Surrogate-model predictions

1. Cmcm NbB(001) on P63/mmc Mg(10-11): ML-r2SCAN+rVV10 work of separation 2.5 J m-2
2. F-43m InP(111)B on P-3m1 BaMg2Bi2(0001): ML-r2SCAN+rVV10 work of separation 1.3 J m-2
3. cubic aluminum(111)/trigonal CaCd$_{2}$P$_{2}$(0001) interface: ML-r2SCAN+rVV10 (remark: this method failed a lab check: work of separation) work of separation 1 J m-2
4. cubic MgAg(100)/tetragonal zinc fluoride (100) interface: ML-r2SCAN+rVV10 (remark: this method failed a lab check: work of separation) work of separation 1.4 J m-2
5. tetragonal iron platinum (001)/tetragonal barium trisulfide (001) interface: ML-r2SCAN+rVV10 (remark: this method failed a lab check: work of separation) work of separation 2.9 J m-2
6. cubic rubidium hydride (110)/tetragonal sodium octafluoroprotactinate(V) (110) interface: ML-r2SCAN+rVV10 work of separation 0.7 J m-2
7. P6/mmm TaB2(0001) on P42/mnm MgF2(100): ML-r2SCAN+rVV10 (remark: this method failed a lab check: work of separation) work of separation 0.6 J m-2
8. tetragonal Nb$_{5}$Te$_{4}$(100)/cubic lanthanum(110) interface: ML-r2SCAN+rVV10 work of separation 1.8 J m-2
9. cubic tantalum nitride (100)/cubic SrPd$_{2}$(110) interface: ML-r2SCAN+rVV10 work of separation 2 J m-2
10. cubic aluminum(111)/trigonal silicon ditelluride (01$\bar{1}$1) interface: ML-r2SCAN+rVV10 work of separation 1 J m-2
11. monoclinic Pd$_{5}$B$_{2}$(100)/hexagonal gallium nitride (11$\bar{2}$0) interface: ML-r2SCAN+rVV10 (remark: this method failed a lab check: work of separation) work of separation 2.2 J m-2
12. hexagonal niobium diboride (0001)/hexagonal erbium(0001) interface: ML-r2SCAN+rVV10 work of separation 4.7 J m-2
13. hexagonal dihafnium sulfide (10$\bar{1}$2)/tetragonal hafnium silicate (101) interface: ML-r2SCAN+rVV10 (remark: this method failed a lab check: work of separation) work of separation 2.1 J m-2
14. cubic Nb$_{3}$Au(110)/cubic tantalum carbide (100) interface: ML-r2SCAN+rVV10 work of separation 3.4 J m-2
15. cubic Mo$_{3}$Ge(100)/hexagonal Mo$_{2}$GaC(0001) interface: ML-r2SCAN+rVV10 work of separation 4.7 J m-2
16. P63/mcm Zr5Si3(0001) on P6/mmm YGa2(11-20): ML-r2SCAN+rVV10 work of separation 2.9 J m-2